A fitted model's guesses (not calculations)

[ML-r2SCAN+rVV10 with HSE06 band edges] PdBi2 contact to monolayer ZrNCl (remark: this method failed a lab check): φBn = 0.14 eV
[ML-r2SCAN] (10-10) BaCuAlSi2S7 surface (space group P6_1): E_surf = 0.43 J/m2
[ML-HSE06+SOC] In0.0625Al0.875Ga0.0625N/Al0.0625Ga0.9375N on ZnO(0001) (remark: this method failed a lab check): VBO (In0.0625Al0.875Ga0.0625N relative to Al0.0625Ga0.9375N) = -0.40 eV
[ML-r2SCAN] largely disordered AlZr in contact with amorphous Al2O3, with 7 interfacial O atoms per nm² (remark: a learned potential made the glass): unrelaxed work of separation = 2.43 J/m2
[ML-PBEsol] (010) Nb8Mg10Si5SbH2 surface (space group Pmmm): E_surf = 1.18 J/m2
[ML-HSE06+SOC] Cd0.125Zn0.875O/In0.0625Al0.75Ga0.1875N interface grown on In0.125Al0.875N(0001) (remark: this method failed a lab check): VBO (Cd0.125Zn0.875O relative to In0.0625Al0.75Ga0.1875N) = 0.65 eV
[ML-r2SCAN] Ba4CoMg (space group P-42c): estimated bandgap = 0.00 eV
[ML-HSE06] MgNi4O8 (space group P1): enthalpy of formation = -1.14 eV/atom
[ML-r2SCAN+U] CaSb4(PO4)4 (space group P1): shear modulus = 20.0 GPa
[ML-r2SCAN+rVV10] (100) Ag3CuOS surface (space group I2_13): VBM depth below vacuum = 5.23 eV
[ML-r2SCAN] (010) In2Fe2S5 surface (space group Cmc2_1): E_surf = 0.33 J/m2
[ML-r2SCAN+rVV10] Fe3Si(110) (Fm-3m) on CdS(0001)B (P6_3mc) [4H polytype], coincidence cell 2 (remark: this method failed a lab check): work of separation W_sep = 1.81 J/m2